Note: every value here is a machine-learned estimate of the named method's result; none was calculated or measured. Some random noise has been added.

We consider a substitutional Te atom at the buried interface of Lu$_3$Si$_5$-covered Ge(100) (remark: an idealized interface), for which the ML-estimated DFT-r2SCAN interface segregation energy is -2.9 eV.
For the RuZn$_3$ (relaxed from COD 7007706)/Si(100) interface with the B interstitial (remark: an idealized interface), ML-estimated DFT-r2SCAN gives the segregation energy per dopant atom as -3.2 eV.
The ML-estimated DFT-r2SCAN prediction for the segregation energy (final minus initial energy as the dopant leaves the semiconductor interior for the best interface site) of a single Pd interstitial at the RhSi/Ge(100) interface (remark: an idealized interface) is -1.86 eV.
In the case of interstitial Fe placed at the Y (hcp)-on-Ge(111) interface (remark: an idealized interface), the dopant segregation energy (positive if the dopant prefers the semiconductor interior to every interface site) from ML-estimated DFT-r2SCAN is -1.7 eV.
Within ML-estimated DFT-r2SCAN, the segregation energy (negative when the best interface site is more stable than a site inside the semiconductor) for interstitial Li at the interface between Ru and Ge(100) (remark: an idealized interface) comes to -0.9 eV.
For an interface between amorphous Tm$_{0.9}$Zn$_{0.1}$O$_{1.45}$ and Ge(100) containing the P_Ge substitutional defect (remark: an idealized interface; a learned potential made the glass), the best-site segregation energy (interface minus semiconductor interior) expected from ML-estimated DFT-r2SCAN is about -2.9 eV.
